Estimated by a model fitted to DFT

crystal; functional; remark; work of separation per unit area [J m⁻²]
tetragonal CuAl2 (101) on hexagonal WC (10-11); ML-estimated r2SCAN+rVV10; -; 3.5
cubic HfN (100) on orthorhombic Ba2ZnAs2 (110); ML-estimated r2SCAN+rVV10; this method failed a lab check: work of separation; 0.7